# ML estimates for known or invented materials

formula  symmetry  functional  result
Ba3Pd2Zn4  C2/m  ML-DFT (r2SCAN)  intraband plasma frequency 3.56 eV
Li40LaY7In16  Fmmm  ML-r²SCAN, from the Fermi surface  average unscreened plasma frequency 2.63 eV